Estimates, from a fitted model

Columns: ML-estimated band gap energy [eV]; ML-estimated temperature of fusion [kelvin]; ML-estimated zero-frequency dielectric constant; ML-estimated room-temperature thermal conductivity [W/(m K)]; ML-estimated enthalpy of formation [eV per atom]
K10Zn4Si4S17 = 3.86 1100 7.6 1.05 -1.30
CsSb(ClO4)2 = 5.49 560 6.8 1.13 -0.60
Cs3P2PbI3O15 = 3.75 940 11.7 0.68 -1.52
Nd3Ti5Al15O37 = 3.24 1900 19.7 3.29 -3.41
Cs3NbO2Te2 = 2.48 1000 8.3 0.72 -1.71
Re2Se2O13 = 3.04 650 11.4 3.52 -1.09
CaH9Re = 3.81 670 9.1 2.55 -0.20
Ba2Hg0.95Cd0.05S5 = 2.41 1200 12.2 0.73 -1.34